Values estimated by a neural network for known or invented materials (not simulated directly)

ML-r²SCAN+D3 run on germanium-antimony glass (79 at.% Ge and 21 at.% Sb) (remark: a learned potential made the glass) finished: predicted E_gap (excl. tail states) = 1.2 eV